Machine-learning estimates, not calculations

[surrogate HSE06] rhombohedral LaAlO₃ [#167], defect pair of yttrium incorporated on the aluminum sublattice and hafnium incorporated on the lanthanum sublattice (YAl–HfLa): binding energy of the complex (positive = bound) for EF at the CBM = 0.35 eV